Task: estimate the ML-r2SCAN+U shifted to the HSE06 gap result for FrNiNbO$_{4}$ (space group R$\bar{3}$).
Answer: absorption threshold for vertical transitions at α = 1 μm⁻¹ 5.10 eV